ML-r²SCAN+rVV10 predicts that YNaTe2 in Pnma has a hole mass of 0.57 m_e.
ML-r²SCAN+rVV10 gives K2AgLiTe2 in Ibam a hole mass of 0.89 m_e.
ML-DFT (r2SCAN) predicts that K3NaNd3LuO8 in R-3m has a hole mass of 3.17 m_e.
ML-DFT (r2SCAN) predicts that CsNaHf4V4O19 in Cc has a hole mass of 10.0 m_e.
ML-DFT (r2SCAN) gives Li3Lu3Zr2O10 in P3 a hole mass of 4.1 m_e.
ML-r²SCAN+rVV10 gives Cs4KNaAl2P4 in P2/c a hole mass of 2.37 m_e.
ML-r²SCAN+rVV10, averaged at 300 K predicts that Zn3Ga5Hg2As5S5 in R3m has a mean hole mass of 0.42 mₑ.
ML-HSE06 with spin-orbit coupling where it matters, averaged at 300 K, over all directions gives CuZn10GaS12 in P3 (carriers: holes) a mean hole mass in HSE06 of 1.58 mₑ.
ML-r²SCAN, averaged at 300 K, over all directions gives Ba2Sr2BeO5 in P212121 a mean hole mass of 4.7 mₑ.
ML-DFT (r2SCAN) predicts that Ba2TeO4 in Pbca has a hole mass of 2.01 m_e.
ML-DFT (r2SCAN) gives K2SrF4 in I41 a hole mass of 10.4 m_e.
ML-r²SCAN+rVV10 predicts that C12H16O2 in P-1 has a hole mass of 6.6 m_e.
ML-DFT (r2SCAN) predicts that dilithium trisulfide in C2/c has a hole mass of 1.22 m_e.
ML-DFT (r2SCAN) predicts that KScCdO3 in P21/m has a hole mass of 2.85 m_e.
ML-DFT (r2SCAN) predicts that CuMg2AlS4 in I-42m has a hole mass of 4.0 m_e.
ML-r²SCAN+U gives CuSi2O5 in Pnma a hole mass of 12.0 m_e.